{"formula": "Sc₈CoGa₂", "sg": "C2/m", "xc": "ML-r2SCAN", "ΔEf [eV/atom]": -0.30}
{"formula": "C10H6CrO5", "sg": "P-1", "xc": "ML-r2SCAN", "ΔEf [eV/atom]": -0.40}
{"formula": "NaTi(HF₂)F₄", "sg": "P-1", "xc": "ML-r2SCAN", "ΔEf [eV/atom]": -3.11}
{"formula": "HfTi₃In₂", "sg": "Cm", "xc": "ML-r2SCAN", "ΔEf [eV/atom]": -0.19}
{"formula": "CaZnSnN₂", "sg": "P4/nmm", "xc": "ML-r2SCAN", "ΔEf [eV/atom]": -0.40}
{"formula": "Er₃SnC", "sg": "Pm-3m", "xc": "ML-PBEsol", "ΔEf [eV/atom]": -0.74}
{"formula": "Tl₂B₂S₅", "sg": "Cmcm", "xc": "ML-r2SCAN+rVV10", "ΔEf [eV/atom]": -0.49}
{"formula": "Pd₃CuZn₅", "sg": "C2/m", "xc": "ML-r2SCAN", "ΔEf [eV/atom]": -0.40}